Machine-learning estimates, not calculations

Cmcm CrB(111) on P6/mmm YCu5(10-10) | estimated r2SCAN+rVV10 | work of separation (WoS) 3.5 J m⁻²
R-3c InF3(10-11) on I4/mmm Ba2ZrS4(001) | estimated r2SCAN+rVV10 | work of separation (WoS) 1.3 J m⁻²